Estimates for ideal, clean interfaces

Li2ZrF6(10-10) [P-31m]/InF3(0001) [R-3c] interface by estimated r2SCAN+rVV10 -> interface separation energy 0.44 J m⁻²
YSi2(11-20) [P6/mmm]/LaS(100) [Fm-3m] interface by estimated r2SCAN+rVV10 -> interface separation energy 1.21 J m⁻²